- SnSc2C MAX phase, interchange of one Sc atom and one Sn atom, charge: 0: ML-DFT-r2SCAN energy to exchange two nearby atoms 4.46 eV
- Ta3Cu5O10 (C2/m, #12), interchange of one Cu atom and one Ta atom, charge: 0: ML-r2SCAN+U energy to exchange two nearby atoms 2.36 eV
- TaMn2Ba3O9 (C2/m, #12), interchange of one Ba atom and one Mn atom, charge: 0: ML-r2SCAN+U energy to exchange two nearby atoms 5.56 eV
- cubic MoNiSr2O6, interchange of one Mo atom and one Ni atom, charge: 0: ML-r2SCAN+U energy to exchange two nearby atoms 3.02 eV